ML estimates for materials that may not exist:

PrPd5Ni2 intermetallic (I4/mmm, #139), (105) facet by ML-RPBE → DFT (RPBE) adsorption energy for H* -0.55 eV
melt-quenched amorphous Sb23Te77 by an ML model of a learned potential → specific mass 6.09 g cm⁻³
rubidium niobium oxide (RbNbO3) (Fd-3m, #227), (100) facet by ML-r2SCAN meta-GGA → specific surface energy 0.65 J/m²
Ba2NbSi2O7I (P4bm, #100) by ML-HSE06 hybrid DFT → estimated VBM–CBM gap 2.33 eV
rubidium lanthanum selenide (RbLaSe2) (R-3m, #166) by ML-r2SCAN and r2SCAN+rVV10 → high-frequency dielectric constant 4.80
RbKAuBi (Ama2) by ML-r2SCAN+rVV10 → conduction-band effective mass 0.31 m_e
Sc5Ni2 intermetallic (Ibam, #72), (031) facet by ML-r2SCAN meta-GGA → specific surface energy 1.41 J/m²
Zr2NbAlPb2O10 (I4_1/amd, #141) by ML-r2SCAN meta-GGA → electronic contribution to the dielectric constant from r2SCAN 5.20
Mg5Sc10SiSn4C3 (R3m, #160) by ML-r2SCAN meta-GGA → bulk elastic modulus 77 GPa
P6/mmm YCu5(0001)/R3c BiAlO3(11-20) Schottky contact by ML-r2SCAN+rVV10 with HSE06 band edges (remark: this method failed a lab check) → φ_Bn 0.69 eV
molybdenum manganese boride (Mo3Mn3B8) (Pmm2, #25), (112) facet by ML-r2SCAN meta-GGA → specific surface energy 2.15 J/m²
film of crystalline Nb3TiN4 on a-Al2O3 by ML-r2SCAN meta-GGA (remark: a learned potential made the glass) → unrelaxed work of separation 1.22 J/m²
copper scandium titanium oxide (CuSc2TiO6) (R3, #146) by ML-r2SCAN meta-GGA → valence-band hole effective mass 10.3 m_e
2L-CuC2Te2Ta6F6 by ML-r2SCAN+rVV10 (remark: this method failed a lab check) → work of separation W_sep 0.331 J/m²
Ga0.625Al0.375As/AlP heterojunction, (001) orientation, at the in-plane lattice constant of GaAs by ML-HSE06 with spin–orbit coupling (remark: this method failed a lab check) → CBO (AlP − Al0.375Ga0.625As) -0.64 eV
LiSrPO4 (P31c, #159) by ML-r2SCAN meta-GGA (remark: without LO-TO splitting) → highest phonon wavenumber at q = 0 (without LO–TO splitting) 1113 cm⁻¹